Machine-learning estimates for real and hypothetical materials

Crystal & Theory & Remark & Predicted Eg (Tauc) [eV] \\
\hline
amorphous La52Hf17Al16Si15 oxide & ML-r2SCAN with HSE06's shift & a learned potential made the glass; this method failed a lab check & 5.7 \\